Crystal & Space group & Method & Remark & Result \\
\hline
Sr3Na4P4 & Immm, no. 71 & ML-r2SCAN+rVV10 & - & hole mass 0.6 m_e \\
Rb3KTeS & P-4m2, no. 115 & ML-r²SCAN & without LO-TO splitting & highest zone-center phonon frequency 168 cm-1 \\
Ti4PtTe3 & P63/mmc, no. 194 & ML-r²SCAN & - & predicted band gap 0.0 eV \\
tetragonal MoSi2(110) with a hexagonal Mg(0001) overlayer & - & ML-r2SCAN+rVV10 & this method failed a lab check & work of separation 2.1 J/m² \\